formula  space group  case  functional  result
PrNiO2  R-3m  -  ML-DFT-r2SCAN  κL (avg., isotopically pure, 300 K, r2SCAN-BTE) 10.5 W m⁻¹ K⁻¹
Ga2 Ge1 O25 P12 Sr2  P-1  at a temperature of 300 K  ML-DFT-r2SCAN  isotope-pure lattice thermal conductivity (LTC) 1.21 W m⁻¹ K⁻¹
La2 N2 S2 Zr1  I4/mmm  temperature: 300  ML-DFT-r2SCAN  κL (avg., isotopically pure, 300 K, r2SCAN-BTE) 5.7 W m⁻¹ K⁻¹
Ba4 Mn2 Mo1 O12 Sr1  R3m  at a temperature of 300 K  ML-r2SCAN+U  isotope-pure lattice thermal conductivity (LTC) 1.16 W m⁻¹ K⁻¹
As2 Ge1 Rb2  Ibam  -  ML-r2SCAN+rVV10  κL (avg., isotopically pure, 300 K, r2SCAN-BTE) 1.15 W m⁻¹ K⁻¹
Ag1 La2 S4  P21/c  -  ML-r2SCAN+rVV10  κL (avg., isotopically pure, 300 K, r2SCAN-BTE) 0.87 W m⁻¹ K⁻¹
As2 C2 O9  Cc  at a temperature of 300 K  ML-DFT-r2SCAN  isotope-pure lattice thermal conductivity (LTC) 1.77 W m⁻¹ K⁻¹
As2 Ga3 S1 Sb5 Te8  P21/m  -  ML-r2SCAN+rVV10  κL (avg., isotopically pure, 300 K, r2SCAN-BTE) 1.16 W m⁻¹ K⁻¹
O7 Sc2 Si2  P21/c  -  ML-DFT-r2SCAN  κL (avg., isotopically pure, 300 K, r2SCAN-BTE) 8.3 W m⁻¹ K⁻¹
As4 Cd3 Cs2 Si1  C222  -  ML-DFT-r2SCAN  κL (avg., isotopically pure, 300 K, r2SCAN-BTE) 0.85 W m⁻¹ K⁻¹
Cu1 Li1 Se4 Y2  P2/m  -  ML-DFT-r2SCAN  κL (avg., isotopically pure, 300 K, r2SCAN-BTE) 1.29 W m⁻¹ K⁻¹
Be10 Ga1 Sc1 Se2 Te11  P2/c  at a temperature of 300 K  ML-r2SCAN+rVV10  isotope-pure lattice thermal conductivity (LTC) 6.9 W m⁻¹ K⁻¹
O4 Ra3 Sn1  Pmn21  at a temperature of 300 K  ML-DFT-r2SCAN  isotope-pure lattice thermal conductivity (LTC) 1.36 W m⁻¹ K⁻¹
Ga2 Te4 Zn1  I-4  at a temperature of 300 K  ML-r2SCAN+rVV10  isotope-pure lattice thermal conductivity (LTC) 5.9 W m⁻¹ K⁻¹
Ca1 Cd1 O6 Si2  C2/c  at a temperature of 300 K  ML-r2SCAN+U  isotope-pure lattice thermal conductivity (LTC) 4.6 W m⁻¹ K⁻¹
Bi3 Br2 O4 Rb1  Amm2  at a temperature of 300 K  ML-DFT-r2SCAN  isotope-pure lattice thermal conductivity (LTC) 1.68 W m⁻¹ K⁻¹